Estimates, from a fitted model

Columns: ML-estimated C_12 [GPa]; ML-estimated CTE [ppm/K]; ML-estimated thermal conductivity [W/(m K)]; ML-estimated energy of formation [eV/atom]
dibromine pentoxide is 11.5 44 2.19 0.03
BeTi₂Y₂O₈ is 117 9 2.57 -3.53
Pd₀.₃₇Ni₁.₆₃ is 149 13 128 -0.03
CdH₂S₂ is 21.2 14 2.95 -0.39
ErNi2B2O is 125 9 19.3 -1.19
Ge₀.₉₇₄Ti₀.₀₂₆O₂ is 79 6.4 20.1 -1.98
Ca₀.₈₅Fe₀.₁₅Se is 28.4 14 2.02 -1.95
Ni₂N₁₁ is 23.5 22 6.4 0.60